{"compound": "Ca11Al14O32", "space_group": "C2", "system": "interstitial Li, at the defect's most favorable μ limit", "method": "ML-r2SCAN with HSE06 band edges", "remark": "further charges may be stable", "formation energy with Fermi level in mid gap [eV]": -1.29}
{"compound": "Na3POSe3", "space_group": "Cmc21", "system": "F replacing Se, at the defect's most favorable μ limit", "method": "ML-r2SCAN with HSE06 band edges", "remark": "further charges may be stable", "formation energy with Fermi level in mid gap [eV]": 1.36}
{"compound": "TlLuO2", "space_group": "R-3m", "system": "O-on-Tl antisite, at the defect's most favorable μ limit", "method": "ML-r2SCAN+rVV10 with HSE06 band edges", "remark": "further charges may be stable", "formation energy with Fermi level in mid gap [eV]": 1.44}
{"compound": "Ga31SbO48", "space_group": "P1", "system": "Ga-on-O antisite, at the defect's most favorable μ limit", "method": "ML-r2SCAN with HSE06 band edges", "remark": "further charges may be stable", "formation energy with Fermi level in mid gap [eV]": 3.78}
{"compound": "RaBiGaS4", "space_group": "C2/m", "system": "interstitial Ni, at the defect's most favorable μ limit", "method": "ML-r2SCAN with HSE06 band edges", "remark": "further charges may be stable", "formation energy with Fermi level in mid gap [eV]": 1.02}
{"compound": "BaY2O4 (barium yttrium oxide)", "space_group": "Pnma", "system": "Ho replacing Y, at the defect's most favorable μ limit", "method": "ML-r2SCAN with HSE06 band edges", "remark": "further charges may be stable", "formation energy with Fermi level in mid gap [eV]": 0.06}
{"compound": "DyTaO4 (dysprosium orthotantalate)", "space_group": "I41/a", "system": "interstitial Fe", "method": "an ML model of the study of a defect (r2SCAN, against HSE06's band edges)", "remark": "further charges may be stable", "defect's formation energy in mid-gap, under the growth that favours it [eV]": 2.32}
{"compound": "BaMg2Si2O7", "space_group": "Cmcm", "system": "Mg-on-Ba antisite, at the defect's most favorable μ limit", "method": "ML-r2SCAN with HSE06 band edges", "remark": "further charges may be stable", "formation energy with Fermi level in mid gap [eV]": 1.89}
{"compound": "ordered In0.875Ga0.125Se", "space_group": "R3m", "system": "Zn replacing In", "method": "an ML model of the study of a defect (r2SCAN, against HSE06's band edges)", "remark": "further charges may be stable", "defect's formation energy in mid-gap, under the growth that favours it [eV]": 0.64}
{"compound": "CaB4S7", "space_group": "Pmn21", "system": "Pm replacing Ca, at the defect's most favorable μ limit", "method": "ML-r2SCAN with HSE06 band edges", "remark": "further charges may be stable", "formation energy with Fermi level in mid gap [eV]": 0.72}
{"compound": "Zn2Cd5Te2S5", "space_group": "I-4", "system": "S vacancy, at the defect's most favorable μ limit", "method": "ML-r2SCAN+rVV10 with HSE06 band edges", "remark": "further charges may be stable", "formation energy with Fermi level in mid gap [eV]": 1.36}
{"compound": "Ag2CdGeTe2Se2", "space_group": "C2", "system": "Zn replacing Ge, at the defect's most favorable μ limit", "method": "ML-r2SCAN+rVV10 with HSE06 band edges", "remark": "further charges may be stable", "formation energy with Fermi level in mid gap [eV]": 1.35}
{"compound": "SrSnTeO6", "space_group": "P312", "system": "F replacing O, at the defect's most favorable μ limit", "method": "ML-r2SCAN with HSE06 band edges", "remark": "further charges may be stable", "formation energy with Fermi level in mid gap [eV]": 0.44}
{"compound": "SeC", "space_group": "P63mc", "system": "F replacing Se, at the defect's most favorable μ limit", "method": "ML-r2SCAN with HSE06 band edges", "remark": "further charges may be stable", "formation energy with Fermi level in mid gap [eV]": 2.11}
{"compound": "La2Hf2O7 (LHO)", "space_group": "P21/c", "system": "Hf-on-La antisite, at the defect's most favorable μ limit", "method": "ML-r2SCAN with HSE06 band edges", "remark": "further charges may be stable", "formation energy with Fermi level in mid gap [eV]": -0.52}
{"compound": "PbS (lead sulphide)", "space_group": "Cmcm", "system": "interstitial Ga", "method": "an ML model of the study of a defect (r2SCAN+rVV10, against HSE06's band edges)", "remark": "further charges may be stable", "defect's formation energy in mid-gap, under the growth that favours it [eV]": 0.92}
{"compound": "HfO2 (hafnium dioxide)", "space_group": "Pca21", "system": "Al replacing Hf, at the defect's most favorable μ limit", "method": "ML-r2SCAN with HSE06 band edges", "remark": "further charges may be stable", "formation energy with Fermi level in mid gap [eV]": 0.87}
{"compound": "CaCdTi2P4", "space_group": "I-4", "system": "Mg replacing P, at the defect's most favorable μ limit", "method": "ML-r2SCAN+rVV10 with HSE06 band edges", "remark": "further charges may be stable", "formation energy with Fermi level in mid gap [eV]": 2.53}
{"compound": "KGe3P3", "space_group": "Pmc21", "system": "O replacing P, at the defect's most favorable μ limit", "method": "ML-r2SCAN with HSE06 band edges", "remark": "further charges may be stable", "formation energy with Fermi level in mid gap [eV]": 2.03}
{"compound": "ordered Mg0.25Cd0.5Zn0.25Se", "space_group": "I-4", "system": "Pr replacing Cd, at the defect's most favorable μ limit", "method": "ML-r2SCAN+rVV10 with HSE06 band edges", "remark": "further charges may be stable", "formation energy with Fermi level in mid gap [eV]": 0.87}
{"compound": "ReTe2", "space_group": "P-1", "system": "interstitial Ni", "method": "an ML model of the study of a defect (r2SCAN+rVV10, against HSE06's band edges)", "remark": "further charges may be stable", "defect's formation energy in mid-gap, under the growth that favours it [eV]": 1.35}
{"compound": "chalcopyrite zinc tin antimonide", "system": "interstitial H, at the defect's most favorable μ limit", "method": "ML-r2SCAN+rVV10 with HSE06 band edges", "remark": "further charges may be stable", "formation energy with Fermi level in mid gap [eV]": 1.76}
{"compound": "Ca2SiS4 (calcium thiosilicate)", "space_group": "Pnma", "system": "Pm replacing Ca, at the defect's most favorable μ limit", "method": "ML-r2SCAN with HSE06 band edges", "remark": "further charges may be stable", "formation energy with Fermi level in mid gap [eV]": 0.18}
{"compound": "Cs4K2Te6Pb3", "space_group": "Cmcm", "system": "Sb replacing Te, at the defect's most favorable μ limit", "method": "ML-r2SCAN+rVV10 with HSE06 band edges", "remark": "further charges may be stable", "formation energy with Fermi level in mid gap [eV]": 0.82}
{"compound": "InAlO3", "space_group": "R3c", "system": "O self-interstitial", "method": "an ML model of the study of a defect (r2SCAN, against HSE06's band edges)", "remark": "further charges may be stable", "defect's formation energy in mid-gap, under the growth that favours it [eV]": 3.72}
{"compound": "Li4PtHfO6", "space_group": "C2", "system": "Pt vacancy, at the defect's most favorable μ limit", "method": "ML-r2SCAN with HSE06 band edges", "remark": "further charges may be stable", "formation energy with Fermi level in mid gap [eV]": 2.43}
{"compound": "ScTaO4 (scandium orthotantalate)", "space_group": "Pnc2", "system": "interstitial H, at the defect's most favorable μ limit", "method": "ML-r2SCAN with HSE06 band edges", "remark": "further charges may be stable", "formation energy with Fermi level in mid gap [eV]": 0.18}
{"compound": "Ta2Si2WO12", "space_group": "C2/m", "system": "interstitial O, in the growth that favours it most", "method": "ML-r2SCAN+rVV10 with HSE06 band edges", "remark": "further charges may be stable", "formation energy with Fermi level in mid gap [eV]": 2.69}
{"compound": "Bi3Ga5O12", "space_group": "Ia-3d", "system": "interstitial Se", "method": "an ML model of the study of a defect (r2SCAN, against HSE06's band edges, with one trapped carrier's self-interaction removed)", "remark": "further charges may be stable", "defect's formation energy in mid-gap, under the growth that favours it [eV]": 5.35}
{"compound": "BeAgSbSe3", "space_group": "P21/m", "system": "Se self-interstitial, at the defect's most favorable μ limit", "method": "ML-r2SCAN+rVV10 with HSE06 band edges", "remark": "further charges may be stable", "formation energy with Fermi level in mid gap [eV]": 1.31}
{"compound": "HgSe (mercury(II) selenide)", "space_group": "P3221", "system": "Th replacing Hg", "method": "an ML model of the study of a defect (r2SCAN+rVV10, against HSE06's band edges)", "remark": "further charges may be stable", "defect's formation energy in mid-gap, under the growth that favours it [eV]": 1.23}
{"compound": "Ag2MgSnTe4", "space_group": "I-42m", "system": "V on Sn's site", "method": "an ML model of the study of a defect (r2SCAN+rVV10, against HSE06's band edges)", "remark": "further charges may be stable", "defect's formation energy in mid-gap, under the growth that favours it [eV]": 1.14}